amorphous Si53S15Se32 | ML-r²SCAN+D3 (remark: a learned potential made the glass) | per-atom formation energy -0.3 eV/atom
monoclinic GeNaO₃Rb (space group P2, no. 3), (101) surface, from the bulk band edges | ML-DFT-r2SCAN | ionization potential (IP) 4.8 eV
monoclinic CuGaSr (space group C2/m, no. 12), (20-1) surface | ML-DFT-r2SCAN | work function 2.4 eV
tetragonal PdS (space group P4₂/m, no. 84), substitutional chlorine on the sulfur site | ML-r²SCAN with HSE06 band edges (remark: further charges may be stable) | (0/+) level relative to the valence band maximum 0.8 eV